# Approximate values from a learned model for real and hypothetical materials (not first-principles results)

When Sr5GeP2 (P6_3/mmc) is calculated with ML-r²SCAN, the estimated VBM–CBM gap is 0.14 eV. When a film of orthorhombic Cu2SnTe3(101) on cubic SiGe(110) is calculated with ML-r2SCAN+rVV10 (remark: this method failed a lab check), the work of separation is 1.40 J/m². When Ta5Ge2(110) (C2/c) is calculated with ML-RPBE, the E_ads(N) from RPBE is -1.96 eV. When WBa3Se5 (Pnma) is calculated with ML-r2SCAN+U, the ΔEf is -1.72 eV per atom. We ran ML-r2SCAN+rVV10 with HSE06 band edges on cubic Li2Te(111)/cubic CsPbBr3(110) and found that its valence band offset Ev(Li2Te) − Ev(CsPbBr3) is 0.32 eV. We ran ML-r2SCAN+rVV10 on Cs3GaP2 (P21/c) (remark: without LO-TO splitting) and found that its highest phonon wavenumber at q = 0 (without LO–TO splitting) is 395 cm-1. We ran ML-r²SCAN on AgRu2Y6 (Immm) and found that its incompressibility is 63 GPa. We ran ML-r2SCAN+U on PtNiZnO4 (Imma) and found that its hole effective mass mp* is 2.13 m0.